ML estimates for possibly hypothetical materials (not first-principles results).

Sc2AlBO6 [Amm2] by ML-r²SCAN → vibrational contribution to the free energy at 1000 K -124 meV per atom